These calculated values have been blurred a little, so none is exact.

Applied to Ti with Ta in solid solution (850 K), approximate r2SCAN gives the segregation energy at the most favorable site as -0.29 eV.
For the C_{P}-Be_{In} associate in ZB InP, the binding energy for neutral defects (> 0 is attractive) at the approximate HSE06 level of theory is -0.4 eV.
System: Fd3̄m C(111)/I4/mmm Ba₃In₂O₆(001); functional: approximate r2SCAN+rVV10 with HSE06 band edges; hole barrier from C into Ba₃In₂O₆: about 0.48 eV.
Approximate r2SCAN predicts the 3D migration barrier for V_{In}-mediated Hf_{In} diffusion in bixbyite In₂O₃ (2- charge state) to be 2.83 eV.
The approximate HSE06 data give the metastable (1+/0) charge transition level below the CBM for the V_{P}-Si_{Ga} associate in zinc-blende GaP (remark: Si_Ga–v_P can rearrange into a lower defect) as about 1.40 eV.
Approximate r2SCAN (Ansatz, on a learned potential's structure, mesh ang: 32) predicts the segregation energy normalised per defect for a Σ5(310) grain boundary in molybdenum with carbon segregated to interstitial site 1 to be -2.35 eV.
Going by approximate HSE06, the binding energy for neutral defects (> 0 is attractive) for the V_{N}-Ge_{Ga} associate in wurtzite GaN (P6₃mc, no. 186) should be 0.15 eV.
Within approximate r2SCAN, the lowest energy found relative to the nearest-neighbour configuration for defects 5.68 Å apart in charge state 0 for the Te_{As}-C_{As} associate in zinc-blende AlAs (F4̄3m, no. 216) comes to about 0.0 eV.
Going by approximate HSE06, the binding energy for neutral defects (> 0 is attractive) for the N_{B}-Be_{B} associate in hexagonal BN should be about 2.2 eV.
Question: For the Si_{N}-O_{N} associate in beta-Si₃N₄, what is the metastable (2-/3-) charge transition level above the VBM in approximate HSE06? Answer: 5.17 eV.
Approximate r2SCAN predicts the upper limit on E_mig for 3D diffusion for S migration by the vacancy mechanism in ZrO2 (P21/c, monoclinic, on O's site, paired with a vacancy of O, charge 0) (remark: In HSE06, in the smaller cell, the end of a hop relaxed to below the form that HSE06's barrier counts from, so that barrier may be too low by about 0.1 eV) to be 2.82 eV.
